# Properties predicted by machine learning for materials that may not exist (not first-principles results)

When a-Bi₁₈Ga₃Se₇₉ (at.%) is calculated with ML-r2SCAN with HSE06's shift (remark: a learned potential made the glass; this method failed a lab check), the estimated E_Tauc is 1.23 eV.
We ran ML-DFT-r2SCAN on NiMn₂MgAs₂ (P-4m2) and found that its G is 47.0 GPa.
When the (01-12) surface of UAl4MoO12 (R32) (from the bulk band edges) is calculated with ML-DFT-HSE06, the ionisation energy is 8.73 eV.
When a (023)-oriented surface of V₇Ti₇YLa₂Se₂₉ (P2/m) is calculated with ML-DFT-PBEsol, the E_vac − EF is 5.11 eV.
When RaTi(BO3)2 (R-3m) is calculated with ML-DFT-r2SCAN, the average lattice thermal conductivity κL at 300 K without isotope scattering (Boltzmann transport equation, r2SCAN) is 2.61 W m-1 K-1.
We ran ML-r2SCAN+rVV10 with HSE06 band edges on the rhodium(001)/zinc metatitanate (10−14) interface and found that its Schottky barrier height for electrons is 1.76 eV.
We ran ML-DFT-r2SCAN on VKO₂F₂ (I4/mcm) and found that its E_form is -2.86 eV per atom.
When a-SrO–MgO–Ta₂O₅–SiO₂ (47.9 mol% SrO, 38.3 mol% MgO, 6.4 mol% Ta₂O₅, 7.4 mol% SiO₂) is calculated with ML-DFT-HSE06 (remark: a learned potential made the glass), the estimated band gap (tail states included) is 4.65 eV.
When lanthanum dihydride on a gallium arsenide (001) substrate is calculated with ML-r2SCAN with HSE06 band edges (remark: this method failed a lab check), the Schottky barrier height for electrons is 0.26 eV.
We ran ML-r2SCAN+U on Ra2CoAlO5 (P1) and found that its E_form is -2.60 eV per atom.
When Na₂CsB₆O₁₀Br (Pnma) is calculated with ML-DFT-r2SCAN, the me* is 0.55 m_e.
When Co₂Ce₂Ge₂C (P6/mmm) is calculated with ML-DFT-r2SCAN, the G is 59 GPa.
We ran ML-r2SCAN and r2SCAN+rVV10 on Ni₂Tl₂P₂Se₆ (C2/m) and found that its static relative permittivity is 16.2.
When a substitutional vanadium impurity at the zirconium site in ZrCaO₃ (Pnma) is calculated with ML-DD-RSH-CAM (remark: further charges may be stable), the ε(0/+1) − Ev is 2.44 eV.
We ran ML-DFT-r2SCAN on NiCaSr (Pnma) and found that its electrical resistivity at 300 K is 32.5 μΩ cm.
When a-Al₂O₃–Ta₂O₅–Y₂O₃ (59 mol% Al₂O₃, 21 mol% Ta₂O₅, 20 mol% Y₂O₃) is calculated with ML-DFT-r2SCAN (remark: a learned potential made the glass), the zero-frequency dielectric constant is 13.0.
When a-Ge₁₄Si₁₀Se₂₈S₄₈ (at.%) is calculated with ML-r2SCAN with HSE06's shift (remark: a learned potential made the glass; this method failed a lab check), the estimated E_Tauc is 2.09 eV.
When crystalline Zr₃SiC₄ on an amorphous hafnium oxide substrate is calculated with ML-DFT-r2SCAN (remark: a learned potential made the glass; this method failed a lab check), the effective work function of the metal on the dielectric is 3.91 eV.
When N4H8CuOPS2 (P-1) is calculated with ML-r2SCAN+rVV10, the compression modulus is 23.1 GPa.
We ran ML-DFT-r2SCAN on Sr2HfF8 (I-42m) and found that its estimated energy band gap is 7.67 eV.
We ran ML-DFT-r2SCAN on Ca₃Ge₂Au₄ (Fm-3m) and found that its compression modulus is 72 GPa.
We ran ML-DFT-r2SCAN on GaLaSrO₄ (P-1) and found that its static relative permittivity is 15.7.
When a (11-1)-oriented surface of ZnPuO₃ (C2/m) is calculated with ML-DFT-r2SCAN, the ΔE_ads(NH₃) at the r²SCAN level is -1.10 eV.
We ran ML-r2SCAN+rVV10 with HSE06 band edges on monolayer bismuth selenide on an arsenic(0001) electrode (remark: this method failed a lab check) and found that its Schottky barrier height for electrons is -0.67 eV.